Machine-learning estimates, not calculations

{"compound": "film of Im-3m Mo(110) on Fm-3m Co2MnSi(110)", "method": "ML-r2SCAN+rVV10", "work of separation [J/m²]": 4.93}
{"compound": "film of Pm-3m Ti3AlN(110) on Im-3m Na(110)", "method": "ML-r2SCAN+rVV10", "work of separation [J/m²]": 1.13}
{"compound": "film of P6_3/mmc Cr2AlC(0001) on P6_3/m Si3N4(0001)", "method": "ML-r2SCAN+rVV10", "remark": "this method failed a lab check: work of separation", "work of separation [J/m²]": 3.91}
{"compound": "film of Pbam Ru5Si3(110) on Pm-3m ScF3(110)", "method": "ML-r2SCAN+rVV10", "remark": "this method failed a lab check: work of separation", "work of separation [J/m²]": 0.74}
{"compound": "R-3m PdCoO2(01-12) on Immm Sr2PdO3(001)", "method": "ML-r2SCAN+rVV10", "remark": "this method failed a lab check: work of separation", "work of separation [J/m²]": 0.82}
{"compound": "P4/nmm CaHCl(001) on R-3c AlF3(11-20)", "method": "ML-r2SCAN+rVV10", "work of separation [J/m²]": 0.49}
{"compound": "Cmc21 Ge2ON2(100) on Fm-3m NaCl(110)", "method": "ML-r2SCAN+rVV10", "work of separation [J/m²]": 1.26}
{"compound": "RuAl(110) in contact with BeO(10−10)", "method": "ML-r2SCAN+rVV10", "remark": "this method failed a lab check: a work of adhesion's change between two substrates", "work of separation [J/m²]": 1.01}
{"compound": "film of P6_3/mmc WS2(0001) on Pnma CaSnO3(100)", "method": "ML-r2SCAN+rVV10", "work of separation [J/m²]": 0.36}
{"compound": "film of Im-3m Fe(110) on R-3m MoB2(10-14)", "method": "ML-r2SCAN+rVV10", "work of separation [J/m²]": 4.11}
{"compound": "film of Pm-3m ZrRh3(100) on Fm-3m Pt(111)", "method": "ML-r2SCAN+rVV10", "work of separation [J/m²]": 4.99}
{"compound": "film of P-3m1 PtSe2(0001) on P-4m2 HgCdTe2(112) [zincblende (110)]", "method": "ML-r2SCAN+rVV10", "remark": "this method failed a lab check: work of separation", "work of separation [J/m²]": 0.27}
{"compound": "film of P6_3/mmc Ti2AlN(0001) on Cmcm NiB(010)", "method": "ML-r2SCAN+rVV10", "work of separation [J/m²]": 4.78}
{"compound": "I4/mmm ZrH2(101) on R-3c Zr3O(10-11)", "method": "ML-r2SCAN+rVV10", "work of separation [J/m²]": 2.41}
{"compound": "film of I4/mmm Pt2Si(112) on C2/c ZrMo2O8(001)", "method": "ML-r2SCAN+rVV10", "remark": "this method failed a lab check: work of separation", "work of separation [J/m²]": 0.77}
{"compound": "film of Pm-3m Pd3Sn(100) on P4_2/mnm Ti2N(111)", "method": "ML-r2SCAN+rVV10", "work of separation [J/m²]": 4.41}
{"compound": "film of P4/mmm MnGa(001) on I4/m Nb4N5(100)", "method": "ML-r2SCAN+rVV10", "work of separation [J/m²]": 2.95}
{"compound": "film of I4_1/amd CaCrO4(100) on R-3m RbLaO2(0001)", "method": "ML-r2SCAN+rVV10", "work of separation [J/m²]": 0.5}
{"compound": "film of I4/mmm TiAl3(001) on Fm-3m RbI(110)", "method": "ML-r2SCAN+rVV10", "remark": "this method failed a lab check: work of separation", "work of separation [J/m²]": 0.47}
{"compound": "C2/c Pd5B2(100) on P-6m2 WC(10-10)", "method": "ML-r2SCAN+rVV10", "work of separation [J/m²]": 3.09}
{"compound": "film of Cmcm SrSn(111) on P6_3/mmc Ti2AlN(0001)", "method": "ML-r2SCAN+rVV10", "work of separation [J/m²]": 2.45}
{"compound": "film of P6/mmm LaCu2(10-11) on P6/mmm TaB2(10-12)", "method": "ML-r2SCAN+rVV10", "work of separation [J/m²]": 3.03}
{"compound": "film of I4_1/amd MoB(001) on I4/mmm SrO2(001)", "method": "ML-r2SCAN+rVV10", "remark": "this method failed a lab check: work of separation", "work of separation [J/m²]": 1.68}
{"compound": "film of Pnma LaAsTe(100) on Cmcm KCuO2(010)", "method": "ML-r2SCAN+rVV10", "work of separation [J/m²]": 1.34}